Estimated by a model fitted to DFT

crystal	space group	case	theory	remark	result
Ge	Fd-3m	Nb substituting Ge and migrating via a Ge vacancy [+2], diamond-cubic	surrogate r2SCAN	-	migration barrier 1.58 eV
wurtzite GaN	-	substitutional arsenic on the nitrogen sublattice paired with a fluorine atom occupying a nitrogen site	ML-HSE06	-	Fermi-level-dependent binding energy at mid-gap 0.21 eV
GeO2	P3121	migration of interstitial carbon, α-quartz, charge +4	estimated HSE06	-	migration barrier 1.35 eV
monoclinic Ga2O3	-	substitutional Cu on the Ga site paired with substitutional Na on the Ga site at nearest-neighbour distance	estimated HSE06	-	binding energy for Cu_Ga(0) + Na_Ga(-2) → Cu_Ga–Na_Ga(-2) 0.44 eV
α-quartz SiO2	-	Mg occupying one Si site and substitutional Zn on the Si site side by side	surrogate HSE06	shallow levels aren't counted	-2/-3 level, VBM-referenced 4.51 eV
4H-SiC	-	complex of P at the Si position and vanadium at the C position	ML-estimated HSE06 hybrid DFT	-	binding energy (positive if they attract) (P_Si(+1) + vanadium_C(+1) → P_Si–vanadium_C(+2)) 0.13 eV
SnO	-	Nb(i) [+2], tetragonal	ML-r2SCAN	-	hopping barrier for long-range diffusion 1.21 eV
monoclinic HfO2	P21/c	Ti replacing a Hf atom paired with a H atom at an interstitial site	ML-predicted HSE06	shallow levels aren't counted	0/-2 level relative to the VBM 4.39 eV
θ-Al2O3	-	C_O-In_Al complex	surrogate HSE06	shallow levels aren't counted	0/-1 level below the conduction band minimum 2.99 eV
Hf0.5Zr0.5O2 in hafnia's polar orthorhombic form, with Hf and Zr in alternate (001) planes	-	Ta on Hf's site next to Ti on Zr's site	ML-HSE06	shallow levels aren't counted	thermodynamic charge transition level (-4/-5) from the valence band 5.57 eV
wurtzite AlN	-	Al_i-Ni_i pair	ML-estimated HSE06	-	binding energy (positive if they attract) (Fermi level at the conduction band's bottom) 1.24 eV
cubic GaAs	-	nearest-neighbour configuration of As at an interstitial site and the Y-on-Ga substitution	ML-HSE06	-	binding energy at E_F = mid-gap 0.28 eV
c-Si	-	complex of the As_Si substitutional defect and Pd at a site normally held by Si at nearest-neighbour separation	estimated HSE06	-	defect-pair binding energy for As_Si(+1) + Pd_Si(-1) → As_Si–Pd_Si(0) 0.77 eV
crystalline InGaZnO4, with Ga and Zn ordered in rows	-	substitutional Na on the Zn site directly beside N occupying one O site	ML-predicted HSE06	-	pair binding energy (N_O(+4) + Na_Zn(-1) → N_O–Na_Zn(+3)) 1.85 eV
zinc-blende AlAs	-	Ga_int(-1)	ML-HSE06	-	diffusion barrier 1.14 eV
bulk hexagonal BN	-	first-neighbour pair formed by one Ag atom in place of a host B atom and the Y-on-B substitution	estimated HSE06	-	binding energy of the neutral pair 1.62 eV
bixbyite Y2O3	-	complex of Ca replacing an Y atom and P replacing an Y atom	ML-HSE06	-	binding energy for all-neutral constituents 2.99 eV
anatase TiO2	-	Mg on Ti's site next to Nb on Ti's site	ML-estimated HSE06	shallow levels aren't counted	transition level for +2/+1 relative to the VBM 0.71 eV
hexagonal La2O3	-	complex of silver substituting for lanthanum and interstitial oxygen	ML-predicted HSE06	-	binding energy of the complex formed via Ag_La(-2) + O_i(0) → Ag_La–O_i(-2) 0.37 eV
wurtzite ZnO	-	C on the Zn sublattice in the first coordination shell of Sc at a site normally held by Zn	ML-estimated HSE06	-	binding energy in the neutral charge state 0.57 eV
GaSb-I	-	Lu_Ga substitutional defect in the first coordination shell of Re substituting for Ga	estimated HSE06	-	binding energy (positive if they attract) (between neutral defects) 0.14 eV
rhombohedral LaAlO3	-	H_i interstitial beside a Zr atom occupying a La site	ML-predicted HSE06	shallow levels aren't counted	energy of the 0/-1 transition below the conduction band bottom 0.1 eV
SiGe, ordered as zinc blende (the real alloy is random)	-	Ga on the Si sublattice next to substitutional Lu on the Ge site	surrogate HSE06	-	binding energy of the 0 complex 0.69 eV
diamond	-	Cd_C-V_C pair, q = +1	estimated r2SCAN	-	migration barrier 9.05 eV
zircon, ZrSiO4	-	Ba_Si-C_i pair	ML-predicted HSE06	-	binding energy (attraction positive) for Ba_Si(0) + C_i(+4) → Ba_Si–C_i(+4) 1.64 eV
ceria (CeO2)	Fm-3m	Cr_i interstitial beside silicon at an oxygen site	estimated HSE06	shallow levels aren't counted	transition level above valence band (-1/-2) 3.33 eV
monoclinic ZrO2	-	Be_Zr substitution paired with a Ge_Zr substitution	ML-predicted HSE06	-	pair binding energy for a Fermi level at mid-gap 0.43 eV
bulk 2H-WSe2	-	F_Se-Co_i pair	surrogate HSE06	-	pair binding energy for a Fermi level at mid-gap 0.1 eV
zinc-blende CdTe	F-43m	substitutional Ga on the Te sublattice beside a F atom occupying a Te site	surrogate HSE06	-	reaction energy gain for F_Te(+1) + Ga_Te(0) → F_Te–Ga_Te(+1) 0.42 eV
bulk 2H-WS2	-	interstitial Sn in charge state +2	estimated HSE06	-	rate-limiting migration barrier 1.42 eV
Si2N2O	Cmc21	P_N-Cl_i complex	ML-predicted HSE06	-	binding energy (attraction positive) for P_N(0) + Cl_i(-1) → P_N–Cl_i(-1) 0.87 eV
Y3Al5O12	Ia-3d	migration of interstitial Ga, garnet, charge +3	ML-estimated HSE06	-	migration enthalpy 0.89 eV